Machine-learning estimates for possibly hypothetical materials

When LaSnTeS (R-3m) is calculated with ML-r2SCAN+rVV10, the universal anisotropy index is 1.92.
When orthorhombic Ba1 Mg2 Zr6 (Immm, orthorhombic) is calculated with ML-DFT (r2SCAN), the universal anisotropy index is 0.83.
When orthorhombic Al8 Mg8 Ru1 Ti1 (Cmm2, orthorhombic) is calculated with ML-DFT (r2SCAN), the universal anisotropy index is 0.247.
We ran ML-DFT (r2SCAN) on tetragonal ordered NbW0.2Mo0.8 (P4/mmm, tetragonal) and found that its universal anisotropy index is 0.82.
When orthorhombic As1 Ge1 P1 Zn1 (I212121, orthorhombic) is calculated with ML-DFT (r2SCAN), the universal anisotropy index is 0.47.
When orthorhombic Cu1 Sc5 (Amm2, orthorhombic) is calculated with ML-DFT (r2SCAN), the universal anisotropy index is 0.158.
We ran ML-DFT (r2SCAN) on monoclinic Fe20 Sc3 Si6 (P2, monoclinic) and found that its universal anisotropy index is 0.29.
When orthorhombic Pt5 Sc6 Zn1 (Cmmm, orthorhombic) is calculated with ML-DFT (r2SCAN), the universal anisotropy index is 0.277.